Ca2MgP2 [I422] by ML-r²SCAN shifted to the HSE06 gap -> lowest photon energy with direct absorption coefficient α_dir ≥ 1 μm⁻¹ 2.37 eV